At the ML-r2SCAN+rVV10 level, the GaS(0001)/SrTiO$_3$(110) interface (remark: this method failed a lab check) shows a W$_{sep}$ of 0.3 J m-2.
At the ML-r2SCAN+rVV10 level, the B(11$\bar{2}$0)/Nb$_4$AlC$_3$(0001) interface (remark: this method failed a lab check) shows a W$_{sep}$ of 4.1 J m-2.
At the ML-r2SCAN+rVV10 level, the V$_3$Sn(100)/InSe(0001) (P6$_3$/mmc) interface (remark: this method failed a lab check) shows a W$_{sep}$ of 1.5 J m-2.
According to ML-r2SCAN+rVV10, the cubic La$_2$O$_3$(110)/LuPO$_4$(110) interface (remark: this method failed a lab check) has a W$_{sep}$ of 1.1 J m-2.